Neural-network predictions (not calculations):

* PSSe₃Y (space group P1̄), Mg on the Y site: ML-HSE06 (remark: further charges may be stable) charge-state transition level (0/1−) referenced to the VBM 0.71 eV
* AsGeSe (space group Pnna), Cl on the Se site: ML-r²SCAN+rVV10 with HSE06 band edges (remark: further charges may be stable) charge-state transition level (0/1−) referenced to the VBM 1.55 eV
* AlO₆Sc₃ (space group R3̄), P on the Al site: ML-r²SCAN with HSE06 band edges (remark: further charges may be stable) charge-state transition level (0/1−) referenced to the VBM 5.68 eV
* LiRhSe₂ (space group P6₃/mmc), interstitial Se: ML-HSE06 (remark: further charges may be stable) charge-state transition level (0/1−) referenced to the VBM 1.34 eV